Learned estimates of DFT results for materials that may not exist (not simulated directly):

| Formula | Space group | System | Theory | Ionization energy [eV] |
|---|---|---|---|---|
| ordered Sn$_{0.5}$Ge$_{0.5}$Se (10-1) surface | Cm | from the bulk band edges | ML-HSE06 | 4.54 |
| Hf$_3$Ca$_4$O$_{10}$ (001) surface | I4/mmm | from the bulk band edges | ML-HSE06 | 5.72 |